Estimates for ideal, clean interfaces

* tetragonal TaRu(110) grown on orthorhombic bismuth trifluoride (010): surrogate r2SCAN+rVV10 (remark: this method failed a lab check: work of separation) work of separation (WoS) 2.12 J/m2
* osmium diboride (210) with a lanthanum(111) overlayer: surrogate r2SCAN+rVV10 (remark: this method has passed no lab check, and failed one on pairs that react) interfacial cleavage energy 3.2 J/m2
* P4/mmm BaNb4O6(100) on Pm-3m LaZn(100): surrogate r2SCAN+rVV10 work of separation (WoS) 2.34 J/m2
* P6/mmm LaCu2(10-11) on Pnma HfSi(210): surrogate r2SCAN+rVV10 work of separation (WoS) 2.31 J/m2
* orthorhombic dimolybdenum carbide (101) grown on cubic Ti₃AlC(110): surrogate r2SCAN+rVV10 work of separation (WoS) 5.42 J/m2
* tetragonal V₃B₂(201) grown on tetragonal Pd₄Se(100): surrogate r2SCAN+rVV10 work of separation (WoS) 4.37 J/m2
* orthorhombic barium chloride (001) grown on orthorhombic Ag₂BaSnS₄(100): surrogate r2SCAN+rVV10 work of separation (WoS) 0.42 J/m2
* cubic copper(111) grown on hexagonal hafnium(10-11): surrogate r2SCAN+rVV10 work of separation (WoS) 3.87 J/m2